Predictions of a model fitted to DFT (not first-principles results)

Calculations on cubic Ni2Hf3O8 (P4332) with ML-r2SCAN0 yield a high-frequency dielectric constant of 3.6.